Neither calculated nor measured, every value below is a machine-learned model's estimate of what the named method would find. Some random noise has been added.

In the estimated r2SCAN description of Zn(0001)/TiSi2(001) (C49 structure) with B at 0.17 monolayer coverage between film and substrate (remark: not checked against measurements), the separation energy per unit area (after relaxation, impurity kept on the side that minimizes the energy) is 1.3 J/m2.
For a system consisting of the Co(0001)/Al-ended LiAlO2(101) (γ-LiAlO2 structure) boundary decorated with an amount of Al equivalent to 1/2 ML (remark: not checked against measurements), the estimated r2SCAN relaxed work of separation (cost per unit area of detaching the film, with the impurity on the more favourable face) is about 2.0 J/m2.
The estimated r2SCAN+rVV10 result for the work of separation (relaxed, with the impurity staying on whichever surface gives the lower energy) of Rh(001)/ThO2(111) (fluorite structure) with a sheet density of 1.4e15 B atoms per cm² between film and substrate (remark: this method failed a lab check: a work of adhesion's change between two substrates) is 1.7 J/m2.
In the estimated r2SCAN description of K(110) in contact with WSi2(001) (molybdenum disilicide structure) across an interface containing O at a coverage of 2.33 ML (remark: not checked against measurements), the film-substrate work of separation (including relaxation, with the impurity remaining on the surface where it is more stable) is 2.3 J/m².
Next is SiC(110) (zinc blende structure) coated with Cd(0001), with F impurities at 1.9e14 cm⁻² at the boundary (remark: not checked against measurements), where estimated r2SCAN puts the interfacial work of separation at about 0.99 J/m².
Note that the estimated r2SCAN work of separation for Sb(0001) on C54-type TiSi2(001) with 5.1e14 atoms/cm² of S where the two meet (remark: not checked against measurements) is 0.1 J/m2.
Q: What is the estimated r2SCAN separation energy per unit area (after relaxation, impurity kept on the side that minimizes the energy) for C-ended W2C(110) (ζ-Fe2N structure) coated with Sb(0001), with 3.3 atoms of O per square nanometre at the boundary (remark: not checked against measurements)? A: about 0.67 J/m².
Q: What is the estimated r2SCAN interfacial work of separation for Ir(111) bonded to Sr-ended SrHfO3(010) (orthorhombic perovskite structure) with Ti impurities at 4.0e14 cm⁻² in between (remark: not checked against measurements)? A: 2.0 J/m².
The work of separation (relaxed separated slabs minus the joined interface, per unit area, with the impurity on its preferred side) obtained with estimated r2SCAN for Ir(111) in contact with A-type sesquioxide-type La2O3(0001) across an interface containing 7.5 C atoms per square nanometre (remark: not checked against measurements) is about 1.2 J/m2.
For an overlayer of Ru(0001) on ε-TaN-type TaN(11-20) with C at 12.5 atoms per nm² at the buried interface (remark: this method has passed no lab check, and failed one on pairs that react), the estimated r2SCAN+rVV10 work of separation after relaxation is 2.3 J/m².
In this work, the relaxed adhesion energy (work per area to split the interface, minimized over which surface keeps the impurity) for RuO2(110) (rutile structure) covered first with a sheet density of 2.6e14 F atoms per cm² and then with Ir(111) (remark: not checked against measurements) at the estimated r2SCAN level is about 1.2 J/m².
Density functional theory with estimated r2SCAN+rVV10 puts the separation energy per unit area (after relaxation, impurity kept on the side that minimizes the energy) for W(110) on CrB-type NbB(010) with Si impurities at 2.4e14 cm⁻² where the two meet (remark: this method has passed no lab check, and failed one on pairs that react) at about 4.4 J/m2.
The estimated r2SCAN+rVV10 relaxed work of adhesion for Sn(100) in contact with rock salt-type TaN(110) across an interface containing S at a coverage of 0.62 ML (remark: this method has passed no lab check, and failed one on pairs that react) is 0.69 J/m².
